# Neural-network predictions for possibly hypothetical materials (not calculations)

ML-r²SCAN predicts that Mo with Br in solid solution (450 K) has a ΔG_seg (bulk → GB) of -1.80 eV. ML-r²SCAN gives Cu with N in solid solution (850 K) a ΔG_seg (bulk → GB) of -0.57 eV. ML-r²SCAN predicts that Na in Ti at 750 K has a ΔG_seg (bulk → GB) of -0.26 eV. ML-r²SCAN gives Pt with In in solid solution (450 K) a ΔG_seg (bulk → GB) of -0.20 eV.